ML-r²SCAN predicts that Cu$_2$MoSe$_4$ in I-42m (at 300 K) has an isotopically pure lattice thermal conductivity of 4.7 W/(m K).